Learned estimates of DFT results for known or invented materials (not first-principles results)

ML-r2SCAN meta-GGA gives Li2Pd2H [Cmce] a volume-specific absorption cross-section σ_abs/V of a small sphere in H₂O (400–700 nm) of 23.0 μm²/μm³.
ML-r²SCAN+rVV10 gives orthorhombic Cu2ErSe3 [Imm2, #44] a volume-specific absorption cross-section σ_abs/V of a small sphere in H₂O (400–700 nm) of 6.46 μm²/μm³.
ML-r2SCAN meta-GGA gives orthorhombic ScTa2In3Rh12 [Immm, #71] a volume-specific absorption cross-section σ_abs/V of a small sphere in H₂O (400–700 nm) of 10.9 μm²/μm³.
ML-r2SCAN meta-GGA gives orthorhombic Al2Zn16In [Pmm2, #25] a volume-specific absorption cross-section σ_abs/V of a small sphere in H₂O (400–700 nm) of 4.21 μm²/μm³.
ML-r2SCAN meta-GGA predicts that Ti3BP [Cmcm] has a volume-specific absorption cross-section σ_abs/V of a small sphere in H₂O (400–700 nm) of 13.8 μm²/μm³.
ML-r2SCAN meta-GGA predicts that orthorhombic PdZn2Au2 [Cmc2_1, #36] has a volume-specific absorption cross-section σ_abs/V of a small sphere in H₂O (400–700 nm) of 22.0 μm²/μm³.
ML-r2SCAN meta-GGA gives rhombohedral ScTaMg2 [R3m, #160] a volume-specific absorption cross-section σ_abs/V of a small sphere in H₂O (400–700 nm) of 15.8 μm²/μm³.
ML-r2SCAN meta-GGA gives Au3Sb2S [I4/mmm] a volume-specific absorption cross-section σ_abs/V of a small sphere in H₂O (400–700 nm) of 14.2 μm²/μm³.
ML-r²SCAN+rVV10 gives rhombohedral Cu3Bi6Te4PtAu3 [R3m, #160] a volume-specific absorption cross-section σ_abs/V of a small sphere in H₂O (400–700 nm) of 13.8 μm²/μm³.
ML-r2SCAN meta-GGA gives orthorhombic TaPt2Ga2Si [Pmc2_1, #26] a volume-specific absorption cross-section σ_abs/V of a small sphere in H₂O (400–700 nm) of 11.7 μm²/μm³.
ML-r2SCAN meta-GGA gives rhombohedral La3Al8Co7IrPd4 [R-3m, #166] a volume-specific absorption cross-section σ_abs/V of a small sphere in H₂O (400–700 nm) of 19.4 μm²/μm³.
ML-r2SCAN meta-GGA predicts that orthorhombic Sc3Tc2Zn9 [Fmmm, #69] has a volume-specific absorption cross-section σ_abs/V of a small sphere in H₂O (400–700 nm) of 15.4 μm²/μm³.
ML-r2SCAN meta-GGA gives tetragonal Hf4VSi [P4/mcc, #124] a volume-specific absorption cross-section σ_abs/V of a small sphere in H₂O (400–700 nm) of 14.3 μm²/μm³.
ML-r2SCAN meta-GGA gives tetragonal BaRhCaGe2 [I4mm, #107] a volume-specific absorption cross-section σ_abs/V of a small sphere in H₂O (400–700 nm) of 22.3 μm²/μm³.
ML-r2SCAN meta-GGA gives trigonal Sn2Nb4Mo3 [P-3m1, #164] a volume-specific absorption cross-section σ_abs/V of a small sphere in H₂O (400–700 nm) of 9.3 μm²/μm³.
ML-r2SCAN meta-GGA gives monoclinic BaNi2B2 [C2/c, #15] a volume-specific absorption cross-section σ_abs/V of a small sphere in H₂O (400–700 nm) of 18.8 μm²/μm³.
ML-r2SCAN meta-GGA gives rhombohedral Ba4Zr2Pt5Au5 [R-3m, #166] a volume-specific absorption cross-section σ_abs/V of a small sphere in H₂O (400–700 nm) of 17.8 μm²/μm³.
ML-r2SCAN meta-GGA gives tetragonal Ce21Sm3Ga7FeN8 [P-4m2, #115] a volume-specific absorption cross-section σ_abs/V of a small sphere in H₂O (400–700 nm) of 18.1 μm²/μm³.
ML-r2SCAN meta-GGA gives Sc4Au9Ru13 [P-6m2] a volume-specific absorption cross-section σ_abs/V of a small sphere in H₂O (400–700 nm) of 11.4 μm²/μm³.
ML-r²SCAN+rVV10 predicts that monoclinic LaY10TlS12 [C2/m, #12] has a volume-specific absorption cross-section σ_abs/V of a small sphere in H₂O (400–700 nm) of 47.1 μm²/μm³.
ML-r2SCAN meta-GGA predicts that tetragonal AgInTa2 [P4mm, #99] has a volume-specific absorption cross-section σ_abs/V of a small sphere in H₂O (400–700 nm) of 11.9 μm²/μm³.
ML-r2SCAN meta-GGA gives Y4RuGa [C2/c] a volume-specific absorption cross-section σ_abs/V of a small sphere in H₂O (400–700 nm) of 17.4 μm²/μm³.
ML-r2SCAN meta-GGA gives tetragonal Ba2Nb2Ge4RhAu [I-4m2, #119] a volume-specific absorption cross-section σ_abs/V of a small sphere in H₂O (400–700 nm) of 14.2 μm²/μm³.
ML-r2SCAN meta-GGA gives tetragonal TiNi5P4 [P4/mmm, #123] a volume-specific absorption cross-section σ_abs/V of a small sphere in H₂O (400–700 nm) of 16.1 μm²/μm³.
ML-r2SCAN meta-GGA predicts that monoclinic ordered ScHf1.5Ti0.5O3 [C2/m, #12] has a volume-specific absorption cross-section σ_abs/V of a small sphere in H₂O (400–700 nm) of 28.5 μm²/μm³.
ML-r2SCAN meta-GGA predicts that CaIr4Ga6 [I4/m] has a volume-specific absorption cross-section σ_abs/V of a small sphere in H₂O (400–700 nm) of 17.7 μm²/μm³.
ML-r2SCAN meta-GGA gives monoclinic Ba5SiCu4 [C2/m, #12] a volume-specific absorption cross-section σ_abs/V of a small sphere in H₂O (400–700 nm) of 31.8 μm²/μm³.
ML-r2SCAN meta-GGA predicts that tetragonal Ti2YAg [P4/mmm, #123] has a volume-specific absorption cross-section σ_abs/V of a small sphere in H₂O (400–700 nm) of 18.6 μm²/μm³.
ML-r2SCAN meta-GGA predicts that trigonal AgTaTe3 [P3, #143] has a volume-specific absorption cross-section σ_abs/V of a small sphere in H₂O (400–700 nm) of 11.3 μm²/μm³.
ML-r2SCAN meta-GGA gives Sc5Ga2Ni2Pd9Au4 [P4/mmm] a volume-specific absorption cross-section σ_abs/V of a small sphere in H₂O (400–700 nm) of 15.0 μm²/μm³.
ML-r2SCAN meta-GGA gives orthorhombic AgTiB2 [Amm2, #38] a volume-specific absorption cross-section σ_abs/V of a small sphere in H₂O (400–700 nm) of 16.3 μm²/μm³.
ML-r2SCAN meta-GGA gives BaNi3Zn9 [C2/m] a volume-specific absorption cross-section σ_abs/V of a small sphere in H₂O (400–700 nm) of 14.8 μm²/μm³.